Estimated by a model fitted to DFT

compound & method & interfacial work of separation [J/m^2] \\
\hline
P6_3/mmc La(0001)/Pm-3n Nb3Sn(111) interface & ML-predicted r2SCAN+rVV10 & 2.72 \\
P63/mmc PtSb(10-10) on I-4 Zr3Te(110) & ML-predicted r2SCAN+rVV10 & 3.43 \\